Estimates, from a fitted model

Bear in mind that hexagonal RuHf2C (space group P63/mmc, hexagonal) has an ML-estimated lattice constant c of 0.894 nm. The ML-estimated lattice constant c of Sc3Fe3Si5Ir7 [P63/mmc] is 5.7 Å at ambient temperature.